All results below come from a machine-learned surrogate that estimates what the named method would give; none is a calculation or measurement. Some random noise has been added.

Evaluating the pairing energy for neutral pair from neutral constituents (energy released on pairing) for a tungsten dopant on a titanium site complexed with the scandium interstitial in antiferrodistortive strontium titanium oxide with ML-HSE gives about 1.7 eV.
The entry for the W(110)-on-SiO₂(101) (α-cristobalite type) interface carrying S at an areal density of 9.8 nm^-2 (remark: not checked against measurements) records the ML-r²SCAN interfacial work of separation (both surfaces relaxed, impurity retained by the one that binds it more strongly) as 0.06 J/m2.
For In(101) on TaN(110) (rock salt type) with a sheet density of 4.6e14 Mn atoms per cm² where the two meet (remark: this method has passed no lab check, and failed one on pairs that react), the ML-r2SCAN+rVV10 interfacial work of separation (both surfaces relaxed, impurity retained by the one that binds it more strongly) is 2.80 J/m2.
Estimated trapping energy (energy released when the neutral cluster binds one more neutral interstitial) for interstitial Cr bound to the dopant-decorated vacancy NV in diamond-cubic Ge (Fd-3m, #227) (ML-HSE): 4.3 eV.
The short answer is that the ML-r²SCAN solute segregation energy (energy with the dopant at its preferred interface site less that with it in the semiconductor) for the CoSi (FeSi type)/Si(110) heterointerface hosting the As_Si substitutional defect (remark: an idealized interface) is -1.2 eV.
[ML-r²SCAN] The segregation energy for the Sr/Si(111) heterointerface hosting the Ga_Si substitutional defect (remark: an idealized interface) is -1.07 eV.
For reference, the ML-HSE pair binding energy (neutral pair from neutral constituents, positive = bound) for the hafnium-tantalum pair (Hf_i–Ta_i) in h-boron nitride is 2.4 eV.
For the pairing energy (neutral pair from neutral constituents, positive if bound) of a vanadium-for-Si substitution paired with a Cr-for-Ge substitution in zinc-blende Si$_{0.5}$Ge$_{0.5}$ (alloy with ordered site occupancy), ML-HSE yields about 2.90 eV.
For the relaxed interfacial work of separation for Hf(0001) on Fe2P-type Pd₂Si(112̄1) with an amount of B equivalent to 0.92 ML trapped beneath the film (remark: this method has passed no lab check, and failed one on pairs that react), the ML-r2SCAN+rVV10 value is 3.2 J/m2.
For reference, the ML-r2SCAN+rVV10 work of separation after relaxation for spinel-type MgGa₂O₄(001) coated with Ni(111), with H at a dose of 5.8e14 cm^-2 at the boundary (remark: this method failed a lab check: a work of adhesion's change between two substrates) is 0.7 J/m2.
Turning to interstitial Zn at the Si(111) face beneath a layer of Mo₃Si (remark: an idealized interface), the ML-r²SCAN dopant segregation energy (positive if the dopant prefers the semiconductor interior to every interface site) amounts to about -1.1 eV.
